Compound, Symmetry, Case, Method, Result
Ba2AmSbO6, #2, -, ML-HSE06, electronic permittivity 4.10
PbPdO3, #62, "lead diffusion via vacancies, ion charge: 3, path: the easiest", ML-r²SCAN+U on a learned potential's paths, migration barrier 2.20 eV